# Properties predicted by machine learning for real and hypothetical materials (not calculations)

When Mg(0001) in contact with Si3N4(10−10) (α-silicon nitride structure) is calculated with ML-r2SCAN+rVV10 with HSE06 band edges, the electron barrier height is 3.5 eV.
We ran ML-r2SCAN+rVV10 with HSE06 band edges on Cu(001) in contact with CaTiO3(001) (orthorhombic perovskite type) and found that its electron barrier height is 0.2 eV.
We ran ML-r2SCAN+rVV10 with HSE06 band edges on Cu3Au(111) in contact with Sc2Si2O7(110) (thortveitite type) and found that its electron barrier height is 2.1 eV.
When Cu(111) on Hf-ended SrHfO3(010) (orthorhombic perovskite structure) is calculated with ML-r2SCAN+rVV10 with HSE06 band edges, the electron barrier height is 2.6 eV.
We ran ML-r2SCAN+rVV10 with HSE06 band edges on Nb(110) on LaInO3(001) (orthorhombic perovskite structure) and found that its electron barrier height is 0.7 eV.
When Al(111) in contact with YVO4(110) (zircon type) is calculated with ML-r2SCAN+rVV10 with HSE06 band edges, the electron barrier height is 0.3 eV.
We ran ML-r2SCAN+rVV10 with HSE06 band edges on CuPd(110) in contact with Si3N4(10−10) (α-silicon nitride structure) and found that its electron barrier height is 4.3 eV.
When CuZn(110) on NaF(001) (rock salt structure) is calculated with ML-r2SCAN+rVV10 with HSE06 band edges, the electron barrier height is 4.1 eV.
When Ir(001) in contact with Nb2O5(111) (B-type pentoxide type) is calculated with ML-r2SCAN+rVV10 with HSE06 band edges, the electron barrier height is 0.9 eV.
We ran ML-r2SCAN+rVV10 with HSE06 band edges on Pt(001) in contact with LaPO4(010) (monazite type) and found that its electron barrier height is 4.5 eV.
When K(110) in contact with Li-terminated LiAlO2(101) (γ-LiAlO2 type) is calculated with ML-r2SCAN+rVV10 with HSE06 band edges, the electron barrier height is 1.0 eV.
We ran ML-r2SCAN+rVV10 with HSE06 band edges on Ce(001) in contact with YF3(001) (β-YF3 type) and found that its electron barrier height is 2.7 eV.
We ran ML-r2SCAN+rVV10 with HSE06 band edges on RuAl(110) in contact with InTaO4(−111) (wolframite type) and found that its electron barrier height is 1.9 eV.
When Be(0001) in contact with Nb2O5(110) (B-type pentoxide type) is calculated with ML-r2SCAN+rVV10 with HSE06 band edges, the electron barrier height is 0.8 eV.
We ran ML-r2SCAN+rVV10 with HSE06 band edges on Rh(001) on Ca-ended CaZrO3(010) (orthorhombic perovskite structure) and found that its electron barrier height is 2.3 eV.
We ran ML-r2SCAN+rVV10 with HSE06 band edges on K(110) in contact with Sc2O3(110) (bixbyite type) and found that its electron barrier height is 1.2 eV.